A fitted model's guesses (not simulated directly)

- Al(SH)2Cl·2H2O (C2/c): ML-r²SCAN+rVV10 hole mass 5 m_e
- CaHBO4·2H2O (Cc): ML-r²SCAN+rVV10 hole mass 9 m_e
- ZrSnSe3 (Pnma): ML-r2SCAN hole mass 0.7 m_e
- BaZnSb2O5 (C2/c): ML-r2SCAN hole mass 2.3 m_e
- NaCoGe2O6 (P-31m): ML-r2SCAN hole mass 7 m_e
- Cs2NaAsF6 (P-1): ML-r2SCAN hole mass 10 m_e
- In2Ge2Te7 (C2/m): ML-r²SCAN+rVV10, averaged at 300 K mean hole mass 0.6 mₑ
- Tl3SbSc2Se6 (C2/m): ML-r²SCAN+rVV10 hole mass 0.3 m_e
- LiLu2CuSe4 (P21/c): ML-r²SCAN+rVV10 hole mass 0.8 m_e
- CsLiTiS3 (P21/m): ML-r2SCAN hole mass 1.2 m_e
- SrTb2Dy2Zr2O11 (C2/c): ML-r2SCAN hole mass 2.8 m_e
- La3BiS3 (P213): ML-r²SCAN+rVV10 hole mass 0.8 m_e
- Na2Li12Co3TeO14 (Cc): ML-r²SCAN+U hole mass 15 m_e
- CsNb(PO4)2 (C2/m): ML-r2SCAN hole mass 5 m_e
- Bi2ClF5 (Immm): ML-r²SCAN+U+rVV10 hole mass 2.0 m_e
- Tl2RuI2Cl4 (C2/m): ML-r²SCAN+rVV10 hole mass 2.4 m_e
- C12H16F4O4 (P-1): ML-r²SCAN+rVV10 hole mass 8 m_e
- CrTaS4 (P21/c): ML-r²SCAN+U hole mass 1.2 m_e
- K2Ni2TeO6 (C2/m): ML-r²SCAN+U hole mass 12 m_e
- Cs3RbIn2Ag3Te2As3 (P1): ML-r²SCAN+rVV10 hole mass 1.0 m_e
- Mn3Co3H5OF6 (C2): ML-r²SCAN+U hole mass 11 m_e
- BeReON2H (Pm): ML-r²SCAN+rVV10 hole mass 0.6 m_e
- Li3Sc2V3O12 (Ia-3d): ML-r2SCAN hole mass 4 m_e
- RaGa2Br6 (R3): ML-r²SCAN+rVV10 hole mass 2.7 m_e
- Pb2CuO2Br2 (I4/mmm): ML-r²SCAN+rVV10 hole mass 0.7 m_e
- MgZn4O5 (I4/m): ML-r²SCAN, averaged at 300 K, over all directions mean hole mass 1.3 mₑ
- Ca2V10Cd3O20 (I41/a): ML-r2SCAN hole mass 14 m_e
- Li3AcLa3YO9 (P42/nmc): ML-r2SCAN hole mass 2.1 m_e
- CsYZnTe3 (Cmcm): ML-r2SCAN hole mass 0.5 m_e
- C12H13CdCl2N5 (P-1): ML-r²SCAN+rVV10 hole mass 7 m_e
- Nb3Sn2O5F5 (Cmcm): ML-r²SCAN+rVV10 hole mass 2.0 m_e
- BaCaCd2Si7P12 (Pn-3m): ML-r2SCAN hole mass 0.9 m_e